Cs2SeBr4Cl2 (I4/mmm) by ML-HSEsol (remark: without LO-TO splitting) => ω_max(Γ) 275 cm⁻¹
Zr4Ti3WSe12S4 (P3) by ML-r2SCAN+rVV10 (remark: without LO-TO splitting) => ω_max(Γ) 365 cm⁻¹
TiSnSeS5 (Cm) by ML-r2SCAN+rVV10 (remark: without LO-TO splitting) => ω_max(Γ) 459 cm⁻¹
spinel copper thiochromite by ML-DFT (r2SCAN) (remark: without LO-TO splitting) => ω_max(Γ) 387 cm⁻¹
FeCO3 (C2/c) by ML-r2SCAN+U (remark: without LO-TO splitting) => ω_max(Γ) 1465 cm⁻¹
LaLi2BiO2Se2 (P4mm) by ML-DFT (r2SCAN) (remark: without LO-TO splitting) => ω_max(Γ) 509 cm⁻¹
Ca2Au4Zn3 (Cmce) by ML-DFT (r2SCAN) (remark: without LO-TO splitting) => ω_max(Γ) 217 cm⁻¹
Sr2TeO5 (Cmcm) by ML-r2SCANh (remark: without LO-TO splitting) => ω_max(Γ) 786 cm⁻¹
Zr5PdSe8 (F-43m) by ML-DFT (r2SCAN) (remark: without LO-TO splitting) => ω_max(Γ) 249 cm⁻¹
CsIn3(SeO3)2F6 (P63mc) by ML-DFT (r2SCAN) (remark: without LO-TO splitting) => ω_max(Γ) 852 cm⁻¹
HfMn2C2 (P63/mmc) by ML-DFT (r2SCAN) (remark: without LO-TO splitting) => ω_max(Γ) 700 cm⁻¹
In3Cu4Ag4AuF24 (Cc) by ML-DFT (r2SCAN) (remark: without LO-TO splitting) => ω_max(Γ) 556 cm⁻¹